Machine-learning estimates, not calculations

| compound | functional | remark | work of separation [J/m²] |
|---|---|---|---|
| NbRh₃(100) [Pm3̄m] with a HgIn(011̄2) [R3̄m] overlayer | ML-r2SCAN+rVV10 | - | 3.14 |
| KI(100) [Fm3̄m] with a NbN(100) [Fm3̄m] overlayer | ML-r2SCAN+rVV10 | this method failed a lab check: work of separation | 0.36 |
| TiAl₃(001) [I4/mmm] with a LaCuO₃(011̄2) [R3̄c] overlayer | ML-r2SCAN+rVV10 | - | 6.99 |
| SnF₄(001) [I4/mmm] with a SnO(001) [P4/nmm] overlayer | ML-r2SCAN+rVV10 | - | 0.3 |
| Fm-3m Al(111) on C2/m Ga4GeO8(001) | ML-r2SCAN+rVV10 | this method failed a lab check: work of separation | 1.9 |
| GeTe(111) [Fm3̄m] with a Fe₂O₃(0001) [R3̄c] overlayer | ML-r2SCAN+rVV10 | - | 1.16 |
| SrS₂(100) [I4/mcm] with a MgTe(101̄0) [P6₃mc] overlayer | ML-r2SCAN+rVV10 | - | 0.49 |
| Gd₃BiO₃(201̄) [C2/m] with a CaS(100) [Fm3̄m] overlayer | ML-r2SCAN+rVV10 | - | 0.76 |